the W<sub>4</sub>O (2 0 1) surface [P2/m] was studied in ML-r2SCAN+rVV10, where its γ<sub>surf</sub> equals 2.89 J m-2.
Within ML-DFT-r2SCAN, the Na<sub>2</sub>ThMoO<sub>6</sub> (1 1 0) surface [Cmc2<sub>1</sub>] is found to have a γ<sub>surf</sub> of 0.46 J m-2.
the Na<sub>4</sub>Rh<sub>2</sub>O (1 0 7) surface [I4/mmm] was studied in ML-DFT-r2SCAN, where its γ<sub>surf</sub> equals 0.46 J m-2.
the BaSi<sub>2</sub>O<sub>2</sub>N<sub>2</sub> (1 1 0) surface [Pbcn] was studied in ML-DFT-r2SCAN, where its γ<sub>surf</sub> equals 1.17 J m-2.
the PbPO<sub>3</sub>N (1 -1 1) surface [P1] was studied in ML-DFT-r2SCAN, where its γ<sub>surf</sub> equals 0.57 J m-2.
Within ML-DFT-r2SCAN, the (101) surface of BaAu2Al2 [I4/mmm] is found to have a γ<sub>surf</sub> of 0.86 J m-2.
the Tl<sub>3</sub>AsS<sub>3</sub> (31-42) surface [R3m] was studied in ML-r2SCAN+rVV10, where its γ<sub>surf</sub> equals 0.35 J m-2.
the PaTi<sub>4</sub>Ni<sub>4</sub>Pt<sub>4</sub> (2 0 -1) surface [C2/m] was studied in ML-DFT-r2SCAN, where its γ<sub>surf</sub> equals 1.97 J m-2.
Within ML-r2SCAN+rVV10, the (112) surface of Cs2Se [Pnma] is found to have a γ<sub>surf</sub> of 0.30 J m-2.
the AgAlGeTe<sub>4</sub> (1 0 0) surface [I-4] was studied in ML-r2SCAN+rVV10, where its γ<sub>surf</sub> equals 0.50 J m-2.
The (111) surface of Hf6PtSb [Pm-3] was studied in ML-DFT-r2SCAN, where its γ<sub>surf</sub> equals 1.79 J m-2.
The (120) surface of Ca2GaPN4 [Pmn21] was studied in ML-DFT-r2SCAN, where its γ<sub>surf</sub> equals 0.88 J m-2.
the LaThB<sub>4</sub>O<sub>2</sub> (10-17) surface [R-3m] was studied in ML-DFT-PBEsol, where its γ<sub>surf</sub> equals 1.41 J m-2.
Within ML-DFT-r2SCAN, the BaAg<sub>2</sub>Br<sub>4</sub> (1 1 2) surface [I4<sub>1</sub>/a] is found to have a γ<sub>surf</sub> of 0.21 J m-2.
Within ML-r2SCAN+rVV10, the (11-1) surface of GeSi2O6 [C2/c] is found to have a γ<sub>surf</sub> of 1.14 J m-2.
Within ML-DFT-r2SCAN, the Sc<sub>5</sub>Co<sub>4</sub>Pd<sub>6</sub>Al<sub>4</sub>Sb (1 1 2) surface [I-4] is found to have a γ<sub>surf</sub> of 1.65 J m-2.